Rough figures, taken from calculations and perturbed at random.

The approximate DFT (r2SCAN) data give the E_rel (lowest found at r = 4.37 Å, q = -1, zero at the nearest pair) for the Ga_Al-Mg_Al complex in aluminum nitride (AlN) as -0.20 eV.
Our approximate hybrid DFT (HSE06) estimate of the migration energy in the (0 0 1) plane for Ag_i diffusion in tetragonal stannous oxide (P4/nmm, q=+1) is 0.4 eV.
Property: barrier height Φ_Bn; system: Nb3Au on 4H-SiC(0001) (remark: this method failed its lab check); approximate r2SCAN with HSE06 band edges value: about 1.6 eV.
Evaluating the energy of the impurity replacing In in the third atomic layer of InP with respect to the main interface site for the Zn-for-Ga or Zn-for-In substitution at the heterointerface of In0.5Ga0.5As on (001)-oriented InP (areal density 1.43 × 10¹⁴ cm⁻²) with approximate DFT (r2SCAN) gives about 0.11 eV.
The approximate hybrid DFT (HSE06) value of the E_bind (neutral pair from neutral constituents, isolated defects minus complex) for the Al_Ga-Li_Ga complex in monoclinic gallia is 0.19 eV.
Approximate hybrid DFT (HSE06) puts the E_bind (E_F = E_v + E_g/2, isolated defects minus complex) for Al on C's site next to As on C's site in C (Fd-3m) at -0.5 eV.
In approximate hybrid DFT (HSE06), the E_bind (neutral pair from neutral constituents, isolated defects minus complex) associated with As on Te's site next to Cl on Te's site in zinc-blende CdTe (F-43m) is 1.97 eV.
For the conduction band discontinuity ΔE_c (positive if higher in MoSTe) for MoSTe on GaSe, the approximate r2SCAN+rVV10 with HSE06 band edges value is -0.28 eV.
The approximate HSE06 + SOC conduction band discontinuity ΔE_c (positive if higher in CdTe) for the HgMgTe (6.25% Hg)–cadmium telluride heterointerface grown on CdTe(001) is about -1.0 eV.
Going by approximate hybrid DFT (HSE06), the E_bind (P_Se^0 + P_Se^0 → (P_Se-P_Se)^0, isolated defects minus complex) for the P_Se-P_Se complex in 2H-tungsten diselenide (remark: P_Se–P_Se(0) has its parts in two layers) should be about 0.37 eV.
The approximate hybrid DFT (HSE06) value of the E_bind (P_Si^+1 + V_Si^-2 → (P_Si-V_Si)^-1, isolated defects minus complex) for the P_Si-V_Si complex in alpha-quartz silicon dioxide (remark: P_Si–v_Si(-1) has rearranged away from the named sites; the host may rearrange around P_Si–v_Si(-1); the host may rearrange around v_Si(-2)) is about 3.55 eV.
Density functional theory with approximate r2SCAN (VASP, relaxed) puts the change in electron barrier height (ΔΦ_B,n) for the selenium dopant at void site 1, surrounded by 4 Ti and 6 Si atoms, in an amorphous Ti0.50Si0.50 contact layer on silicon (wide sample 1) at about -0.17 eV.
Our approximate DFT (r2SCAN) estimate of the upper bound for the barrier height of long-range 3-D migration for Ag migration by the interstitial mechanism in ZnO (P63mc, wurtzite, charge +1) is about 0.42 eV.
The approximate hybrid DFT (HSE06) prediction for the energy of an interstitial at the interface relative to the main interface site of H as an interstitial at the interface of Si0.5Ge0.5 on Si(110) (1.19×10¹⁴ per cm²) (remark: the alloy is an ordered stand-in) is about 0.02 eV.
